Machine-learning estimates, not calculations

R3m NiS(11-20) on P63/mmc Ti2GaN(10-10) | ML-estimated r2SCAN+rVV10 | work of separation 1.73 J/m²
NbIr$_{3}$ (100) (Pm$\bar{3}$m)/Bi$_{2}$Se$_{3}$O$_{10}$ (100) (C2/c) stack | ML-estimated r2SCAN+rVV10 (remark: this method failed a lab check: work of separation) | work of separation 3.06 J/m²